formula	symmetry	case	theory	remark	result
TiCuBiO4	No. 9	Ta replacing Ti	ML-r2SCAN with HSE06 band edges	further charges may be stable	(0/+1) charge transition level above the VBM 2.01 eV
Ti8Fe2O19	No. 2	neutral O-site vacancy, O-rich	ML-r2SCAN	-	E_f 3.53 eV
crystalline PdTiC2/a-HfO2 gate stack, with 4.5 interfacial O atoms per nm²	-	-	ML-r2SCAN	a learned potential made the glass; this method failed a lab check	EWF 4.08 eV
monolayer α-In2Se3 (tetrahedral In down) on TiC(100)	-	-	ML-r2SCAN+rVV10	-	ideal work of separation (unrelaxed) 0.34 J m⁻²
BiTaO4	P-1	(001) surface, from the bulk band edges	ML-HSE06	-	ionization energy 6.96 eV
CaTiO3(100)–Ta(110) interface	-	-	ML-r2SCAN+rVV10 with HSE06 band edges	-	Schottky barrier height for electrons 0.01 eV
Hf3Si2/O-terminated diamond(111)	-	-	ML-r2SCAN	-	specific interface energy γ_i -5.72 J m⁻²
Sn4Zr3Sb2	No. 21	-	ML-r2SCAN	-	shear elastic modulus 64 GPa
Al0.375Ga0.625Sb/AlSb on InSb(001)	-	-	ML-HSE06 + SOC	this method failed a lab check	conduction-band edge of AlSb above that of Al0.375Ga0.625Sb 0.38 eV
Ta2AuH4F16	No. 2	-	ML-r2SCAN+rVV10	-	shear elastic modulus 8.4 GPa
Rh4Sc5Si10	No. 127	(110) surface	ML-BEEF-vdW, on RPBE's structures	-	E_ads(H) from BEEF-vdW -0.51 eV
calcium nitride bromide	No. 166	-	ML-HSE06	-	predicted VBM–CBM gap 3.42 eV
interface of BaTiO3 with CaxPb1−xTiO3 (x = 0.5) (substrate: KNbO3(001))	-	-	an ML model of a dielectric-dependent hybrid + SOC	this method failed a lab check	conduction-band edge of Ca0.5Pb0.5TiO3 above that of BaTiO3 0.18 eV
Au2In3Zn4	No. 58	-	ML-r2SCAN	-	bulk modulus B_0 76 GPa
CoSi64	No. 215	(100) surface	ML-r2SCAN	-	surface energy per unit area 1.50 J m⁻²
tin	No. 141	dilute solid solution of molybdenum	ML-r2SCAN	-	dissolution energy from the elemental solute 2.18 eV
a-Se0.44Y0.19Sb0.19Te0.18	-	-	ML-r2SCAN with HSE06's shift	a learned potential made the glass; this method failed a lab check	predicted Tauc bandgap E_g 1.41 eV
NbSn2 on β-Ga2O3(010)	-	-	ML-r2SCAN with HSE06 band edges	this method failed a lab check	Schottky barrier height for electrons 0.47 eV
Al3Te5	No. 4	neutral Te-site vacancy, Te-rich	ML-r2SCAN	-	E_f 1.47 eV
CaAuPtSn2	P4/nmm	-	ML-r2SCAN	-	bulk modulus B_0 88 GPa
WSc6Zr3S12O6	No. 15	-	ML-r2SCAN+rVV10	-	average linear thermal expansion coefficient at 300 K 8.3 10⁻⁶/K
a-As0.3S0.28Se0.22Te0.2	-	-	ML-r2SCAN+rVV10	a learned potential made the glass	Young modulus 15.7 GPa
Ir(111) on CaO(001) (rock salt structure)	-	-	ML-r2SCAN+rVV10 with HSE06 band edges	-	Schottky barrier height for electrons 3.26 eV
Sn2NiLa3	No. 62	-	ML-r2SCAN	-	predicted VBM–CBM gap 0.00 eV